| compound | method | remark | electron barrier from the first layer into the second [eV] |
|---|---|---|---|
| PbTi0.25Zr0.75O3/Sr0.5Pb0.5Hf0.75Ti0.25O3 heterojunction, pseudomorphic on BaTiO3(001) | an ML model of a dielectric-dependent hybrid + SOC | this method failed a lab check | 0.3 |
| BiLuO3/Y0.5La0.5LuO3 heterojunction, pseudomorphic on CaHf0.75Ge0.25O3(001) | an ML model of a dielectric-dependent hybrid + SOC | this method failed a lab check | 2.4 |
| Y0.5La0.5LuO3/LaLu0.75Al0.25O3 heterojunction, pseudomorphic on LaInO3(001) | an ML model of a dielectric-dependent hybrid + SOC | this method failed a lab check | -0.1 |
| Ca0.5Pb0.5Zr0.5Ge0.5O3/NaSbO3 heterojunction, pseudomorphic on CaTiO3(001) | an ML model of a dielectric-dependent hybrid + SOC | this method failed a lab check | -2.5 |